Estimated by a model fitted to DFT

ScAlN2(100) [wurtzite (11-20)] covered by TiSi2(010) [Cmcm] by estimated r²SCAN+rVV10 (remark: this method failed a lab check: work of separation) -> work of separation 2.07 J m⁻²
MgAg(110) covered by TiSb2(112) by estimated r²SCAN+rVV10 -> work of separation 1.5 J m⁻²
Pb(001) on Si-ended CoSi(111) (FeSi structure) by estimated r²SCAN+rVV10 (remark: this method has passed no lab check, and failed one on pairs that react) -> work of separation 1.89 J m⁻²
BaMg2Bi2(10-11) covered by Y2BiO2(101) by estimated r²SCAN+rVV10 (remark: this method failed a lab check: work of separation) -> work of separation 0.76 J m⁻²
interface between W(110) and WSi-ended W5Si3(110) (W5Si3 type) by estimated r²SCAN+rVV10 (remark: this method has passed no lab check, and failed one on pairs that react) -> work of separation 5.11 J m⁻²
interface between CuPd(110) and SiO2(001) (α-cristobalite structure) by estimated r²SCAN+rVV10 (remark: this method failed a lab check: a work of adhesion's change between two substrates) -> work of separation 1.58 J m⁻²
CdTe(100) covered by LaSn3(100) by estimated r²SCAN+rVV10 (remark: this method failed a lab check: work of separation) -> work of separation 1.08 J m⁻²
LuIr2(110) covered by Mo(100) by estimated r²SCAN+rVV10 -> work of separation 5.19 J m⁻²
TiSi2(010) [Fddd] covered by LiGa(111) by estimated r²SCAN+rVV10 -> work of separation 1.36 J m⁻²
Hf2S(10-12) covered by Ni5Ge3(100) by estimated r²SCAN+rVV10 -> work of separation 4.01 J m⁻²
FeAl6(001) covered by Fe(100) by estimated r²SCAN+rVV10 -> work of separation 4.14 J m⁻²
ZnO(10-10) covered by TeO3(01-12) by estimated r²SCAN+rVV10 -> work of separation 1.65 J m⁻²
Bi2Te2S(0001) covered by BaSnF6(11-20) by estimated r²SCAN+rVV10 -> work of separation 0.22 J m⁻²
Ge(111) covered by BAs(111)A by estimated r²SCAN+rVV10 -> work of separation 2.09 J m⁻²
Ac(111) covered by AuSn4(110) by estimated r²SCAN+rVV10 -> work of separation 1.99 J m⁻²
P4/nmm CuMnAs(100) on Pm-3m TbHg(110) by estimated r²SCAN+rVV10 -> work of separation 2.28 J m⁻²